Machine-learning estimates, not calculations

Calculations on In on Ga's site next to interstitial vanadium (V, which isn't a vacancy) in zinc-blende GaAs (space group F-43m) with ML-predicted HSE (remark: shallow levels aren't counted) yield an E(+1/0) - E_VBM of 1.17 eV.

Calculations on W on Al's site next to interstitial Cl in wurtzite AlN (space group P63mc) with ML-predicted HSE06 (remark: shallow levels aren't counted) yield a 0/-1 level below the conduction band minimum of 1.19 eV.

With ML-estimated HSE06, we obtain for the La_Hf-N_i pair in monoclinic HfO2 a fixed-charge binding energy for La_Hf(-1) + N_i(0) → La_Hf–N_i(-1) of 0.46 eV.

Calculations on Fe_int in the +1 charge state in Al2O3 (space group R-3c) (corundum) with ML-estimated HSE06 yield a migration barrier of 2.68 eV.

With estimated r2SCAN, we obtain for Hf_int with charge 0 in orthorhombic Si2N2O a migration barrier of 1.18 eV.

Calculations on the Si_B-Ti_B complex in h-BN with estimated HSE06 yield a E_B (neutral) of 1 eV.

With ML-estimated HSE06, we obtain for the Ga_Si-H_i complex in α-quartz SiO2 a binding energy (positive if they attract) (Ga_Si(-1) + H_i(-1) → Ga_Si–H_i(-2)) of -0.81 eV.

Calculations on a complex of Be replacing a Ge atom and a S atom occupying an O site in quartz-type GeO2 with ML-estimated HSE06 yield a binding energy (positive if they attract) (Be_Ge(0) + S_O(+2) → Be_Ge–S_O(+2)) of 4.22 eV.